Formula; Symmetry; Theory; Vibrational part of the static dielectric constant
AcFeIn₂O₆; P2₁/c; ML-r2SCAN+U and HSE06; 19.9
PdKF₄; C2/m; ML-r2SCAN and HSE06; 2.89
InSc₂BO₆; R3̄; ML-r2SCAN+U and HSE06; 10.1
Na2U2O7; C2/m; ML-r2SCAN and r2SCAN+rVV10; 8.7
tin(IV) nitride; Fd3̄m; ML-r2SCAN meta-GGA; 8.0
silicon ditelluride; I4̄; ML-r2SCAN meta-GGA; 1.68
C4H4AgCl4N2NbO; Cmce; ML-r2SCAN and r2SCAN+rVV10; 3.42
BaCrTeS6; Fddd; ML-r2SCAN and HSE06; 6.3
RuAs3O9; Pc; ML-r2SCAN and HSE06; 3.82
Na2MnO3; C2/m; ML-r2SCAN+U and HSE06; 6.9
V₂NbAg₂S₆; P1̄; ML-r2SCAN and r2SCAN+rVV10; 6.8
Na4OI2; I4/mmm; ML-r2SCAN meta-GGA; 4.54
HfV2O7; P21; ML-r2SCAN meta-GGA; 8.4
Pd₃Tl₂S₄; Fddd; ML-r2SCAN meta-GGA; 13.8
ScNa₂SbS₄; Imma; ML-r2SCAN meta-GGA; 36.6
Au₂SrF₈; I422; ML-r2SCAN meta-GGA; 2.02
Fe₂BaO₃; I4₁/amd; ML-r2SCAN meta-GGA; 12.7
HfAg₄Se₄; I4̄2m; ML-r2SCAN and r2SCAN+rVV10; 1.65
As2S2O9; Cc; ML-r2SCAN meta-GGA; 10.9
BeGeSb₂; I4̄2d; ML-r2SCAN and r2SCAN+rVV10; 0.48
Zn₃V₄As₆O₂₄; P1̄; ML-r2SCAN+U and HSE06; 8.1
PdPS₄; P1̄; ML-r2SCAN+rVV10 and PBEsol+U; 1.11
CrMo₂O₈; Pm; ML-PBEsol+U; 9.2
Sm3NbO4S3; Pna21; ML-r2SCAN meta-GGA; 14.0